Estimated by a model fitted to DFT

With ML-estimated HSE06, we obtain for the Te_O-N_i pair in InGaZnO4 (P2/m) (an ordered alloy) (remark: shallow levels aren't counted) a 0/-1 thermodynamic level (from VBM) of 2.17 eV.
With ML-HSE06, we obtain for substitutional Na on the Sr site paired with C at an interstitial site at nearest-neighbour distance in tetragonal SrTiO3 (remark: shallow levels aren't counted) a ε(+3/+1) above the valence band maximum of 2.2 eV.
Calculations on Sn on the Ga site next to a Co_i interstitial in β-Ga2O3 with estimated HSE06 (remark: shallow levels aren't counted) yield a +2/0 ionization level above the VBM of 4.13 eV.
Calculations on a Mn interstitial beside a missing Ge atom in diamond-cubic Ge (Fd-3m) with surrogate HSE06 (remark: shallow levels aren't counted) yield a -1/-2 charge-state transition energy above the VBM of 0.66 eV.
With ML-HSE06, we obtain for Zr replacing a Cu atom beside Hf at a Cu site in Cu2O (Pn-3m) (remark: shallow levels aren't counted) a (+2/+1) level measured from the valence band maximum of 1.04 eV.
Calculations on the F_As-Ga_As pair in zinc-blende GaAs (F-43m) with surrogate HSE06 (remark: shallow levels aren't counted) yield an energy of the 0/-2 transition above the valence band top of 1.16 eV.
Calculations on the 1NN complex of the Be_B substitutional defect with Si on the N sublattice in bulk hexagonal BN with estimated HSE06 (remark: shallow levels aren't counted) yield a transition level above valence band (+3/+2) of 0.78 eV.
With ML-HSE06, we obtain for a nearest-neighbor pair of interstitial hydrogen and a B_C substitution in C (Fd-3m) (remark: shallow levels aren't counted) a thermodynamic -1/-2 level above the valence band of 5.05 eV.
Calculations on the nearest-neighbour configuration of the Fe interstitial and substitutional P on the Ga site in hexagonal GaN with surrogate HSE06 (remark: shallow levels aren't counted) yield a transition level for +3/+2 relative to the VBM of 1.55 eV.
Calculations on the nearest-neighbour pair of an extra H atom between lattice sites and Cd substituting for Al in rhombohedral LaAlO3 (R-3c) with surrogate HSE06 (remark: shallow levels aren't counted) yield a transition level above valence band (0/-2) of 4.44 eV.
Calculations on Hf at a site normally held by Al and the K interstitial side by side in wurtzite AlN (P63mc) with estimated HSE06 (remark: shallow levels aren't counted) yield a ε(0/-1) referenced to the valence band edge of 5.33 eV.
With ML-predicted HSE06, we obtain for a nearest-neighbor pair of a K_Si substitution and fluorine substituting for oxygen in α-quartz SiO2 (P3221) (remark: shallow levels aren't counted) a ε(+1/0) − E_V of 1.02 eV.
With surrogate HSE06, we obtain for Li at an Y site next to Nb substituting for Y in bixbyite Y2O3 (remark: shallow levels aren't counted) a position of the +2/+1 level above the VBM of 0.81 eV.
With estimated HSE06, we obtain for a complex of Sn occupying one Hf site and Ti at a site normally held by Hf at nearest-neighbour separation in polar orthorhombic HfO2 (remark: shallow levels aren't counted) a +1/0 thermodynamic level (from VBM) of 0.53 eV.
With estimated HSE06, we obtain for P in place of one Si atom paired with a Si_i interstitial in diamond cubic Si (Fd-3m) (remark: shallow levels aren't counted) a transition level above valence band (+3/+1) of 0.03 eV.
Calculations on Fe on Si's site next to Se on O's site in ZrSiO4 (I41/amd) with ML-estimated HSE06 (remark: shallow levels aren't counted) yield a ε(0/-1) − E_V of 2.45 eV.
Calculations on Zr at a site normally held by Al next to B at a site normally held by Al in α-Al2O3 (R-3c) with ML-HSE06 (remark: shallow levels aren't counted) yield a ε(-1/-2) referenced to the valence band edge of 7.14 eV.
Calculations on a complex of Mo at a Ga site and an extra, interstitial O atom in zinc-blende GaP with ML-estimated HSE06 (remark: shallow levels aren't counted) yield a +2/+1 level, VBM-referenced of 0.25 eV.
Calculations on substitutional Sb on the Si site immediately neighbouring Mg on the Si sublattice in β-Si3N4 with ML-estimated HSE06 (remark: shallow levels aren't counted) yield a position of the +1/0 level above the VBM of 0.28 eV.
Calculations on substitutional Sc on the Sn sublattice paired with Si at a Sn site in rutile SnO2 with ML-estimated HSE06 (remark: shallow levels aren't counted) yield a 0/-1 charge-state transition energy above the VBM of 1.22 eV.
Calculations on Ga replacing a W atom next to an extra, interstitial H atom in 2H-WSe2 with surrogate HSE06 (remark: shallow levels aren't counted) yield a -1/-2 ionization level above the VBM of 0.68 eV.
With ML-estimated HSE06, we obtain for Si replacing a Mo atom beside La in place of one Mo atom in 2H-MoS2 (remark: shallow levels aren't counted) a ε(+1/0) − E_V of 0.03 eV.
With ML-HSE06, we obtain for La on Sn's site next to Mo on Sn's site in alpha-SnO (P4/nmm) (remark: shallow levels aren't counted) a ε(+1/0) referenced to the valence band edge of 0.57 eV.
Calculations on Re at a Zr site next to Sr in place of one Hf atom in Hf0.5Zr0.5O2 in hafnia's polar orthorhombic form, with Hf and Zr in alternate (001) planes with ML-HSE06 (remark: shallow levels aren't counted) yield a E(+2/+1) − E_VBM of 0.55 eV.